Estimated by a model fitted to DFT

compound & method & remark & result \\
\hline
Ti (0001) on top of ruthenium diboride-structured OsB$_2$ (210) & ML-estimated r2SCAN+rVV10 & this method has passed no lab check, and failed one on pairs that react & work of interfacial separation per unit area 5.1 J m⁻² \\
TiAl (001)/CaGeN$_2$ (001) & ML-estimated r2SCAN+rVV10 & this method failed a lab check: work of separation & interface separation energy 4.44 J m⁻² \\
Y$_4$C$_5$ (100)/TiO$_2$ (112) [I4$_1$/amd] & ML-estimated r2SCAN+rVV10 & this method failed a lab check: work of separation & interface separation energy 1.58 J m⁻² \\
BeF$_2$ (10$\bar{1}$0)/Al$_4$CO$_4$ (110) & ML-estimated r2SCAN+rVV10 & - & interface separation energy 1.72 J m⁻² \\
ErMg (110)/Sr$_4$As$_2$O (001) & ML-estimated r2SCAN+rVV10 & this method failed a lab check: work of separation & interface separation energy 0.9 J m⁻² \\
BAs (110)/Mg$_2$NF (001) & ML-estimated r2SCAN+rVV10 & - & interface separation energy 0.56 J m⁻² \\
GeSb$_2$Te$_4$ (0001)/hexagonal Si$_3$N$_4$ (0001) & ML-estimated r2SCAN+rVV10 & - & interface separation energy 0.97 J m⁻² \\
Bi(0001) on NaF(001) (rock salt structure) & ML-estimated r2SCAN+rVV10 & this method failed a lab check: a work of adhesion's change between two substrates & work of interfacial separation per unit area 0.18 J m⁻² \\
rhombohedral BaTiO$_3$ (11$\bar{2}$0)/ZnAl$_2$O$_4$ (110) & ML-estimated r2SCAN+rVV10 & - & interface separation energy 2.77 J m⁻² \\
TaON (111)/YCuS$_2$ (100) & ML-estimated r2SCAN+rVV10 & - & interface separation energy 1.29 J m⁻² \\
TiAl$_3$ (001)/CuGaSe$_2$ (101) & ML-estimated r2SCAN+rVV10 & this method failed a lab check: work of separation & interface separation energy 1.85 J m⁻² \\
Ir(111) on Al-ended Ti2AlC(0001) (211 MAX structure) & ML-estimated r2SCAN+rVV10 & this method has passed no lab check, and failed one on pairs that react & work of interfacial separation per unit area 4.92 J m⁻² \\
SrO (100)/WO$_3$ (001) & ML-estimated r2SCAN+rVV10 & - & interface separation energy 0.48 J m⁻² \\
rhombohedral InSe (0001)/BeTe (110) & ML-estimated r2SCAN+rVV10 & - & interface separation energy 0.16 J m⁻² \\
NbAs (001)/Cu$_2$GeTe$_3$ (010) & ML-estimated r2SCAN+rVV10 & - & interface separation energy 2.52 J m⁻² \\
NdZn (110)/Ag (100) & ML-estimated r2SCAN+rVV10 & - & interface separation energy 2.09 J m⁻² \\